Estimates for ideal, clean interfaces

Task: estimate the surrogate r²SCAN+rVV10 result for ZrO$_{2}$ (100) (P4$_{2}$/nmc) covered by LaAlO$_{3}$ (110) (Pm$\bar{3}$m).
Answer: work of separation 2.03 J/m²

Task: estimate the surrogate r²SCAN+rVV10 result for Ti$_{2}$InN (0001) (P6$_{3}$/mmc) covered by Sr (0001) (P6$_{3}$/mmc).
Answer: work of separation 2.06 J/m²

Q: What does surrogate r²SCAN+rVV10 give for Sr$_{3}$Ti$_{2}$O$_{7}$ (001) (I4/mmm) covered by Ge (100) (Fd$\bar{3}$m)?
A: The work of separation is 1.41 J/m².

Task: estimate the surrogate r²SCAN+rVV10 result for LaCuOS (001) (P4/nmm) covered by TiAl (001) (P4/mmm) (remark: this method failed a lab check: work of separation).
Answer: work of separation 3.07 J/m²

Task: estimate the surrogate r²SCAN+rVV10 result for AgAuF$_{4}$ (112) (I4/mcm) covered by BaO$_{2}$H$_{2}$ (001) (P2$_{1}$/c).
Answer: work of separation 0.87 J/m²

Task: estimate the surrogate r²SCAN+rVV10 result for the Cr (110)–spinel-structured ZnGa$_{2}$O$_{4}$ (001) interface (remark: this method failed a lab check: a work of adhesion's change between two substrates).
Answer: work of separation 1.9 J/m²

Task: estimate the surrogate r²SCAN+rVV10 result for NbN (10$\bar{1}$0) (P$\bar{6}$m2) covered by Ni$_{3}$Sn$_{4}$ (100) (C2/m).
Answer: work of separation 2.02 J/m²

Q: What does surrogate r²SCAN+rVV10 give for ZrRu (100) (Pm$\bar{3}$m) covered by TiSe (10$\bar{1}$0) (P6$_{3}$/mmc)?
A: The work of separation is 3.3 J/m².

Task: estimate the surrogate r²SCAN+rVV10 result for Ag(001) on Bi2O3(−101) (bismite structure) (remark: this method failed a lab check: a work of adhesion's change between two substrates).
Answer: work of separation 0.8 J/m²

Task: estimate the surrogate r²SCAN+rVV10 result for the Li (110)–antifluorite-structured Na$_{2}$O (111) interface (remark: this method failed a lab check: a work of adhesion's change between two substrates).
Answer: work of separation 0.62 J/m²

Task: estimate the surrogate r²SCAN+rVV10 result for YMg (110) (Pm$\bar{3}$m) covered by Ni$_{2}$B (211) (I4/mcm).
Answer: work of separation 3.66 J/m²

Task: estimate the surrogate r²SCAN+rVV10 result for R-3m Bi(01-15) on Fm-3m TiC(100).
Answer: work of separation 0.9 J/m²

Q: What does surrogate r²SCAN+rVV10 give for P2/c InTaO4(110) on Cmcm BaCu4S3(010)?
A: The work of separation is 1.25 J/m².

Q: What does surrogate r²SCAN+rVV10 give for Si$_{2}$N$_{2}$O (100) (Cmc2$_{1}$) covered by MoO$_{2}$ (101) (P4$_{2}$/mnm) (remark: this method failed a lab check: work of separation)?
A: The work of separation is 3.48 J/m².

Task: estimate the surrogate r²SCAN+rVV10 result for SrTiO$_{3}$ (110) (Pm$\bar{3}$m) covered by YRh$_{2}$ (110) (Fd$\bar{3}$m) (remark: this method failed a lab check: work of separation).
Answer: work of separation 2.03 J/m²

Q: What does surrogate r²SCAN+rVV10 give for SrZrO$_{3}$ (100) (Pm$\bar{3}$m) covered by Be (10$\bar{1}$1) (P6$_{3}$/mmc) (remark: this method failed a lab check: work of separation)?
A: The work of separation is 1.68 J/m².

Q: What does surrogate r²SCAN+rVV10 give for Cmcm Fe3Al2Si4(010) on Fm-3m YP(100)?
A: The work of separation is 1.37 J/m².

Task: estimate the surrogate r²SCAN+rVV10 result for Pm-3n Nb3Au(100) on I41/amd Mo2N(001).
Answer: work of separation 3.87 J/m²

Q: What does surrogate r²SCAN+rVV10 give for ZrC (100) (Fm$\bar{3}$m) covered by TaNi$_{3}$ (100) (Pmmn)?
A: The work of separation is 3.07 J/m².

Task: estimate the surrogate r²SCAN+rVV10 result for Nb$_{21}$S$_{8}$ (110) (I4/m) covered by NiS (11$\bar{2}$0) (R3m).
Answer: work of separation 3.79 J/m²

Q: What does surrogate r²SCAN+rVV10 give for P42/mmc PtS(101) on I-42m Cu2WS4(001)?
A: The work of separation is 0.24 J/m².

Q: What does surrogate r²SCAN+rVV10 give for TiPtGe (100) (F$\bar{4}$3m) covered by ThRh$_{3}$ (100) (Pm$\bar{3}$m) (remark: this method failed a lab check: work of separation)?
A: The work of separation is 4.1 J/m².

Q: What does surrogate r²SCAN+rVV10 give for Sr$_{2}$Sn (001) (Pnma) covered by ZnS (100) (F$\bar{4}$3m)?
A: The work of separation is 1.32 J/m².

Q: What does surrogate r²SCAN+rVV10 give for Bi(0001) on Si-ended Mo3Si(110) (A15 structure) (remark: this method has passed no lab check, and failed one on pairs that react)?
A: The work of separation is 1.01 J/m².

Q: What does surrogate r²SCAN+rVV10 give for R-3c NdAlO3(10-14) on I-42d CuAlS2(110)?
A: The work of separation is 1.07 J/m².

Q: What does surrogate r²SCAN+rVV10 give for BP (110) (F$\bar{4}$3m) covered by Nb$_{6}$C$_{5}$ (110) (C2/m) (remark: this method failed a lab check: work of separation)?
A: The work of separation is 2.91 J/m².

Task: estimate the surrogate r²SCAN+rVV10 result for RbCaF$_{3}$ (100) (Pm$\bar{3}$m) covered by Ti$_{2}$N (110) (P4$_{2}$/mnm) (remark: this method failed a lab check: work of separation).
Answer: work of separation 0.94 J/m²

Q: What does surrogate r²SCAN+rVV10 give for YCu$_{5}$ (11$\bar{2}$1) (P6/mmm) covered by TbHg (111) (Pm$\bar{3}$m)?
A: The work of separation is 2.6 J/m².

Task: estimate the surrogate r²SCAN+rVV10 result for YSi$_{2}$ (11$\bar{2}$0) (P6/mmm) covered by Fe$_{3}$Si (110) (Fm$\bar{3}$m).
Answer: work of separation 2.61 J/m²

Q: What does surrogate r²SCAN+rVV10 give for CoCr$_{2}$O$_{4}$ (100) (Fd$\bar{3}$m) covered by KTaO$_{3}$ (110) (Pm$\bar{3}$m)?
A: The work of separation is 2.33 J/m².

Task: estimate the surrogate r²SCAN+rVV10 result for Cmcm VB(111) on R3m GeTe(11-20) (remark: this method failed a lab check: work of separation).
Answer: work of separation 1.92 J/m²

Task: estimate the surrogate r²SCAN+rVV10 result for CdCl$_{2}$ (0001) (R$\bar{3}$m) covered by PdCu$_{3}$ (110) (Pm$\bar{3}$m) (remark: this method failed a lab check: work of separation).
Answer: work of separation 0.47 J/m²